Approximate values from a learned model for real and hypothetical materials (not calculations)

Within ML-r2SCAN+rVV10 shifted to the HSE06 gap, triclinic C36H44 [#2] is found to have a long-wavelength limit of the optical refractive index n_∞ of 1.8.